Properties predicted by machine learning for materials that may not exist

[ML-DFT-r2SCAN] Pb₂InPd₇ (I4/mmm): reflectance (λ = 650 nm) = 64.5 %
[ML-DFT-r2SCAN] AuNi₄O₇ (C2/m): reflectance (λ = 650 nm) = 32.6 %
[ML-DFT-r2SCAN] Pt₃MgCa₂Si₄ (P-4m2): reflectance (λ = 650 nm) = 64.0 %
[ML-DFT-r2SCAN] FeCoP2 (Pmn21): reflectance (λ = 650 nm) = 49.6 %
[ML-DFT-r2SCAN] Re₃ZnBe₃Hf₂Y₄ (P4/mmm): reflectance (λ = 650 nm) = 53.1 %
[ML-r2SCAN+rVV10] CuTe₂Se₂ (R32): reflectance (λ = 650 nm) = 51.7 %
[ML-DFT-r2SCAN] Mg₄SiAl (Amm2): reflectance (λ = 650 nm) = 67.6 %
[ML-DFT-r2SCAN] YTiIn18Pd2Au2 (P1): reflectance (λ = 650 nm) = 73.4 %
[ML-DFT-r2SCAN] Sc5Si3O (P63/mcm): reflectance (λ = 650 nm) = 44.8 %
[ML-DFT-r2SCAN] SnTiRu₂ (P4/mmm): reflectance (λ = 650 nm) = 52.5 %
[ML-DFT-r2SCAN] MgSc10Fe7Si7Ag4 (Amm2): reflectance (λ = 650 nm) = 51.4 %
[ML-DFT-r2SCAN] InHfS (C2/m): reflectance (λ = 650 nm) = 50.6 %
[ML-DFT-r2SCAN] Ba₁₀Si₉As₆Ru₂Pt₃ (Pmm2): reflectance (λ = 650 nm) = 39.7 %
[ML-DFT-r2SCAN] V2Rh9Al (P4/mmm): reflectance (λ = 650 nm) = 73.4 %
[ML-DFT-r2SCAN] WMoFe₂TaC (Fdd2): reflectance (λ = 650 nm) = 56.8 %
[ML-DFT-r2SCAN] Nb₉Ta₁₆Pa₃U₈ (Cmm2): reflectance (λ = 650 nm) = 62.6 %
[ML-DFT-r2SCAN] InHf₅ (P4/mmm): reflectance (λ = 650 nm) = 57.2 %
[ML-DFT-r2SCAN] Mg3Ni2 (R-3m): reflectance (λ = 650 nm) = 56.7 %
[ML-DFT-r2SCAN] Ni₄Ba₂As₃P (P-4m2): reflectance (λ = 650 nm) = 48.8 %
[ML-DFT-r2SCAN] WMo₂Fe₄Cr (P2/m): reflectance (λ = 650 nm) = 59.5 %
[ML-DFT-r2SCAN] ScPt₂P (Cmcm): reflectance (λ = 650 nm) = 46.3 %
[ML-r2SCAN+rVV10] AgNiSr (P4/nmm): reflectance (λ = 650 nm) = 55.5 %
[ML-DFT-r2SCAN] Al₂GaCuSc₄ (R-3m): reflectance (λ = 650 nm) = 55.0 %
[ML-DFT-r2SCAN] Mn₅V₄Sc (P4/mmm): reflectance (λ = 650 nm) = 47.4 %
[ML-DFT-r2SCAN] HfAg6Pt5 (Cmmm): reflectance (λ = 650 nm) = 60.5 %
[ML-DFT-r2SCAN] RhPt3Zn (Cmcm): reflectance (λ = 650 nm) = 70.5 %
[ML-DFT-r2SCAN] Ga₃Pd₂Sr₂ (C2/m): reflectance (λ = 650 nm) = 55.5 %
[ML-DFT-r2SCAN] La3BaS2 (P-3m1): reflectance (λ = 650 nm) = 53.4 %
[ML-DFT-r2SCAN] PtCo₄ZnCa₂ (P-6m2): reflectance (λ = 650 nm) = 52.0 %
[ML-DFT-r2SCAN] Al₄Pd₂AgBa (Amm2): reflectance (λ = 650 nm) = 60.1 %
[ML-DFT-r2SCAN] Mg3Li4Ga (P4/mmm): reflectance (λ = 650 nm) = 67.3 %
[ML-DFT-r2SCAN] PdBaBN (P4/nmm): reflectance (λ = 650 nm) = 32.0 %